Estimated by a model fitted to DFT

Compound	Symmetry	Case	Method	Remark	Result
cubic ordered Si$_{0.5}$Ge$_{0.5}$	No. 216	Sn interstitial migration, ordered zinc-blende, q = +1	ML-DFT (r2SCAN)	-	migration barrier 1.39 eV
c-BN	-	K–B defect pair (K$_{\mathrm{i}}$–B$_{\mathrm{N}}$)	ML-hybrid DFT (HSE06)	-	E$_{b}$ (positive = bound) for B$_{\mathrm{N}}$ (q = 0) + K$_{\mathrm{i}}$ (q = +1) ⇌ (B$_{\mathrm{N}}$-K$_{\mathrm{i}}$) (q = +1) 0.44 eV
Si-I	-	Li–F defect pair (Li$_{\mathrm{i}}$–F$_{\mathrm{i}}$)	estimated hybrid DFT (HSE06)	-	E$_{b}$ (positive = bound) for F$_{\mathrm{i}}$ (q = +1) + Li$_{\mathrm{i}}$ (q = +1) ⇌ (F$_{\mathrm{i}}$-Li$_{\mathrm{i}}$) (q = +2) -0.14 eV
monoclinic HfO2	P21/c	interstitial Cr next to interstitial Ni	ML-predicted hybrid DFT (HSE06)	-	E$_{b}$ (positive = bound) for Cr$_{\mathrm{i}}$ (q = +4) + Ni$_{\mathrm{i}}$ (q = +2) ⇌ (Cr$_{\mathrm{i}}$-Ni$_{\mathrm{i}}$) (q = +6) -1.46 eV
wurtzite ZnO	P63mc	Ag on Zn's site next to a vacancy of O	estimated hybrid DFT (HSE06)	-	E$_{b}$ (positive = bound) for Ag$_{\mathrm{Zn}}$ (q = -1) + V$_{\mathrm{O}}$ (q = +2) ⇌ (Ag$_{\mathrm{Zn}}$-V$_{\mathrm{O}}$) (q = +1) 1.71 eV
beta-Si$_{3}$N$_{4}$	-	O–Ga defect pair (O$_{\mathrm{i}}$–Ga$_{\mathrm{N}}$)	estimated hybrid DFT (HSE06)	shallow levels aren't counted	(-/2-) CTL above the VBM 3.65 eV
cubic Y$_{2}$O$_{3}$	-	Na–Fe defect pair (Na$_{\mathrm{Y}}$–Fe$_{\mathrm{Y}}$)	ML-estimated hybrid DFT (HSE06)	-	E$_{b}$ (positive = bound) for Fe$_{\mathrm{Y}}$ (q = +1) + Na$_{\mathrm{Y}}$ (q = -1) ⇌ (Fe$_{\mathrm{Y}}$-Na$_{\mathrm{Y}}$) (q = 0) 1 eV
4H-SiC	-	C–As defect pair (C$_{\mathrm{Si}}$–As$_{\mathrm{C}}$)	ML-estimated hybrid DFT (HSE06)	-	E$_{b}$ (positive = bound) for E$_{F}$ at the CBM 1.47 eV
α-Al$_{2}$O$_{3}$	No. 167	Zr–Mo defect pair (Zr$_{\mathrm{Al}}$–Mo$_{\mathrm{Al}}$)	ML-hybrid DFT (HSE06)	shallow levels aren't counted	(2-/3-) CTL below the CBM 0.23 eV
2H-WSe2	P63/mmc	Zn on W's site next to interstitial N	estimated hybrid DFT (HSE06)	-	E$_{b}$ (positive = bound) for Zn$_{\mathrm{W}}$ (q = -2) + N$_{\mathrm{i}}$ (q = +1) ⇌ (Zn$_{\mathrm{W}}$-N$_{\mathrm{i}}$) (q = -1) 1.98 eV
B1 MgO	-	interstitial vanadium atom complexed with a La substitutional on Mg	ML-predicted hybrid DFT (HSE06)	shallow levels aren't counted	(+/0) CTL above the VBM 6.21 eV
alpha-quartz SiO$_{2}$	No. 154	O–C defect pair (O$_{\mathrm{i}}$–C$_{\mathrm{O}}$)	ML-estimated hybrid DFT (HSE06)	-	E$_{b}$ (positive = bound) for C$_{\mathrm{O}}$ (q = 0) + O$_{\mathrm{i}}$ (q = 0) ⇌ (C$_{\mathrm{O}}$-O$_{\mathrm{i}}$) (q = 0) 4.55 eV
bixbyite In$_{2}$O$_{3}$	No. 206	Hf–Cl defect pair (Hf$_{\mathrm{In}}$–Cl$_{\mathrm{O}}$)	ML-hybrid DFT (HSE06)	-	E$_{b}$ (positive = bound) for E$_{F}$ at midgap -0.63 eV
monoclinic InGaZnO$_{4}$	No. 10	Si–B defect pair (Si$_{\mathrm{Ga}}$–B$_{\mathrm{Ga}}$), ordered mixed crystal	ML-predicted hybrid DFT (HSE06)	-	E$_{b}$ (positive = bound) for B$_{\mathrm{Ga}}$ (q = 0) + Si$_{\mathrm{Ga}}$ (q = +1) ⇌ (B$_{\mathrm{Ga}}$-Si$_{\mathrm{Ga}}$) (q = +1) 0.19 eV
alpha-quartz GeO$_{2}$	-	Te–As defect pair (Te$_{\mathrm{O}}$–As$_{\mathrm{Ge}}$)	estimated hybrid DFT (HSE06)	-	E$_{b}$ (positive = bound) for As$_{\mathrm{Ge}}$ (q = +1) + Te$_{\mathrm{O}}$ (q = 0) ⇌ (As$_{\mathrm{Ge}}$-Te$_{\mathrm{O}}$) (q = +1) 0.61 eV
tetragonal ZrO$_{2}$	No. 137	Ru interstitial migration, tetragonal, q = 0	ML-predicted hybrid DFT (HSE06)	-	migration barrier 1.85 eV
cubic ZnSe	No. 216	diffusion of the As$_{\mathrm{Zn}}$-V$_{\mathrm{Zn}}$ complex, zinc-blende, q = -2	ML-estimated DFT (r2SCAN)	-	migration barrier 1.72 eV
zinc-blende CdTe	No. 216	Be–Nb defect pair (Be$_{\mathrm{i}}$–Nb$_{\mathrm{Cd}}$)	ML-predicted hybrid DFT (HSE06)	-	E$_{b}$ (positive = bound) for E$_{F}$ at the VBM -0.49 eV
2H-MoS$_{2}$	-	Cu–C defect pair (Cu$_{\mathrm{Mo}}$–C$_{\mathrm{S}}$)	surrogate hybrid DFT (HSE06)	-	E$_{b}$ (positive = bound) for E$_{F}$ at the VBM 1.11 eV
wurtzite GaN	P63mc	Zr on Ga's site next to interstitial N	ML-predicted hybrid DFT (HSE06)	-	E$_{b}$ (positive = bound) for neutral defects 2.11 eV
diamond-cubic Ge	No. 227	Sn–Re defect pair (Sn$_{\mathrm{Ge}}$–Re$_{\mathrm{Ge}}$)	estimated hybrid DFT (HSE06)	-	E$_{b}$ (positive = bound) for Re$_{\mathrm{Ge}}$ (q = +2) + Sn$_{\mathrm{Ge}}$ (q = 0) ⇌ (Re$_{\mathrm{Ge}}$-Sn$_{\mathrm{Ge}}$) (q = +2) 0.12 eV
2H-AlN	-	Mo–Ge defect pair (Mo$_{\mathrm{Al}}$–Ge$_{\mathrm{Al}}$)	ML-hybrid DFT (HSE06)	-	E$_{b}$ (positive = bound) for neutral defects 1.2 eV
monoclinic Ga$_{2}$O$_{3}$	-	S–As defect pair (S$_{\mathrm{O}}$–As$_{\mathrm{O}}$)	surrogate hybrid DFT (HSE06)	-	E$_{b}$ (positive = bound) for As$_{\mathrm{O}}$ (q = -1) + S$_{\mathrm{O}}$ (q = 0) ⇌ (As$_{\mathrm{O}}$-S$_{\mathrm{O}}$) (q = -1) 0.17 eV
bixbyite Sc$_{2}$O$_{3}$	-	Cl–Si defect pair (Cl$_{\mathrm{i}}$–Si$_{\mathrm{Sc}}$)	ML-estimated hybrid DFT (HSE06)	shallow levels aren't counted	(+/0) CTL above the VBM 3.48 eV